A fitted model's guesses.

Ca2 Ga1 in Pnma, orthorhombic, (201) surface plane by ML-r²SCAN → vacuum work function 2.9 eV
Pd1 Y3 in Pnma, orthorhombic, (010) surface plane by ML-r²SCAN → vacuum work function 2.9 eV